Estimated by a model fitted to DFT

Calculations on I4/mcm Ta5Ge3(110) on I41/a SrMoO4(112) with ML-r2SCAN+rVV10 (remark: this method failed a lab check: work of separation) yield a work of separation of 1.7 J/m².
Calculations on a film of Bi2O2Se(101) on cubic GeTe(111) with ML-r2SCAN+rVV10 yield a work of separation of 0.45 J/m².
Calculations on a film of IrSi(011) on Ge2ON2(110) with ML-r2SCAN+rVV10 (remark: this method failed a lab check: work of separation) yield a work of separation of 2.46 J/m².
Calculations on Pm-3m CoAl(100) on I4/mmm MoSi2(001) with ML-r2SCAN+rVV10 yield a work of separation of 5.69 J/m².
With ML-r2SCAN+rVV10, we obtain for a film of YH2(111) on PbSe(100) (remark: this method failed a lab check: work of separation) a work of separation of 1.14 J/m².
With ML-r2SCAN+rVV10, we obtain for a film of tetragonal MoO2(101) on AgInSe2(101) (remark: this method failed a lab check: work of separation) a work of separation of 1.02 J/m².
Calculations on Fm-3m YH2(110) on C2/m Ta2Te3(20-1) with ML-r2SCAN+rVV10 yield a work of separation of 1.24 J/m².
With ML-r2SCAN+rVV10, we obtain for Pnma GdGaO3(001) on Fm-3m SnTe(110) a work of separation of 0.52 J/m².
With ML-r2SCAN+rVV10, we obtain for a film of ZnSe(111)A on Na2Se(111) a work of separation of 0.52 J/m².
Calculations on a film of ScPt(111) on Co2MnSi(211) with ML-r2SCAN+rVV10 yield a work of separation of 3.58 J/m².
Calculations on Pnma Ni2Si(100) on P63/mmc Ti(0001) with ML-r2SCAN+rVV10 yield a work of separation of 4.83 J/m².
With ML-r2SCAN+rVV10, we obtain for a film of ZnSe(100) on Cs2S3(010) a work of separation of 0.6 J/m².